Task: estimate the ML-DFT (r2SCAN) result for monoclinic La3Ir2Ge4 (No. 12).
Answer: estimated bandgap energy 0.00 eV

Task: estimate the ML-r2SCAN+rVV10 result for MAX-phase Zr2InN(0001) on a rhombohedral Ni3C(11-23) substrate (remark: this method failed a lab check).
Answer: ideal work of separation 5.06 J m-2

Task: estimate the ML-DFT (r2SCAN) result for the (0001) face of trigonal Na2ZnSiAg4Te2Se4 (No. 157).
Answer: ionization potential 4.07 eV

Q: What does ML-DFT (r2SCAN) give for trigonal YThSe (No. 156)?
A: The elastic shear modulus is 32.1 GPa.

Q: What does ML-DFT (r2SCAN) give for Si-Y-Sc-O glass (cation ratio Si:Y:Sc = 66:23:11) (remark: a learned potential made the glass)?
A: The formation energy is -3.19 eV/atom.

Q: What does ML-DFT (r2SCAN) give for tetragonal YScAg2Te4 (No. 139)?
A: The formation energy per atom is -0.93 eV/atom.

Task: estimate the ML-DFT (r2SCAN) result for orthorhombic HfCu8In3 (No. 60).
Answer: electrical resistivity at 300 K 23.5 μΩ-cm

Task: estimate the ML-DFT (r2SCAN) result for the (104) surface of LaMnRhS2 (I-4m2).
Answer: γ_surf 0.80 J m-2

Task: estimate the ML-DFT (r2SCAN) result for Ni3W/amorphous HfO2, with 4.5 O/nm² at the interface (remark: a learned potential made the glass).
Answer: unrelaxed work of adhesion 2.89 J m-2

Task: estimate the ML-DFT (r2SCAN) result for triclinic AlInSiO5 (No. 2).
Answer: formation energy per atom -2.72 eV/atom

Q: What does ML-r2SCAN+U give for trigonal MgCoMoO6 (No. 163) (at 300 K)?
A: The phonon thermal conductivity of the isotopically pure crystal is 5.0 W/m-K.

Q: What does ML-DD-RSH-CAM with spin-orbit coupling give for monoclinic Ba2CuInS4 (No. 11)?
A: The estimated bandgap energy is 2.67 eV.